Values estimated by a neural network for known or invented materials (not calculations)

According to ML-r²SCAN+rVV10 with HSE06 band edges, a hexagonal Re(0001) contact to cubic InP(110) (remark: this method failed a lab check) has a φBn of 0.1 eV. According to ML-r²SCAN+rVV10 with HSE06 band edges, a tetragonal TaAs(001) contact to tetragonal AlInAs2(100) [zincblende (110)] (remark: this method failed a lab check) has a φBn of 0.7 eV. According to ML-r²SCAN+rVV10 with HSE06 band edges, a hexagonal Ti2InN(0001) contact to tetragonal LaCuOS(102) (remark: this method failed a lab check) has a φBn of 1.0 eV. According to ML-r²SCAN+rVV10 with HSE06 band edges, a cubic HoTl(100) contact to monoclinic Ta2O5(100) (remark: this method failed a lab check; 4f levels left out) has a φBn of 0.4 eV.